Estimates, from a fitted model

Columns: ML-estimated atomic volume Ω [Å³]; ML-estimated bulk modulus B [GPa]; ML-estimated Debye temperature [K]; ML-estimated melting point [K]; ML-estimated formation enthalpy [eV/atom]
K2Co2C4Br8Cl2O13 is 21.6 15 171 496 -0.9
Ce4As3 is 26.9 72 229 2062 -1.4
NiH4Br2O2 is 13.39 24 250 585 -0.9
Eu4P6O21 is 12.52 90 418 1392 -3.0
CaZn3Sb2H2O10 is 10.84 120 446 1409 -1.9
Gd3GaCoO7 is 12.89 150 398 2051 -3.1
LiNi7 is 10.96 160 445 1509 -0.06
EuSi3N5 is 11.39 170 649 2063 -1.4
YAl8Co2 (Pbam) is 16.05 100 518 1438 -0.44
Ni1.7Zn0.3GeO4 is 10.08 190 553 1871 -1.7
Er0.56Mn1.44O3 is 11.01 160 476 1878 -2.6
In0.97Y0.03FeO3 is 11.34 190 496 1783 -1.8
Er2ZnS4 is 23.3 74 276 1790 -2.0
K4W3Mo3O20 is 15.63 39 256 1032 -2.2
K4CuMo3O12 is 16.14 39 291 1121 -2.1
Cs3Zr6BeF15 is 16.93 51 297 1306 -3.2
FeSb2Se2O4F12 is 14.92 22 222 562 -2.0
RhCl2.5Br0.5 is 22.3 27 196 693 -0.80
TaGe4Re is 15.60 170 434 1714 -0.18
Ti3Ag4Sb4 is 20.7 78 226 1181 -0.28
MgNiO2 is 9.21 170 735 2495 -2.2
CoRh3 is 13.24 240 451 1823 0.01
Mn6LiP7O24 (P21/m) is 11.75 90 525 1301 -2.5
ZnGa4Sb4S is 26.6 60 269 1075 -0.32
Sm5AlSnPd2Rh4 is 20.5 100 220 1438 -0.9
InIO is 24.8 33 177 1173 -1.3
NiCoF6 is 11.59 32 379 863 -2.0
Ag2B10H6O19 is 9.80 47 409 757 -2.0
CeAgBi2 is 27.3 62 173 1299 -0.62
In8H15C3O25F is 10.16 68 369 1018 -1.5
RbEuYH2O2 is 16.78 49 294 1348 -2.0
Sr3Tm4O9 is 15.22 120 387 2433 -3.6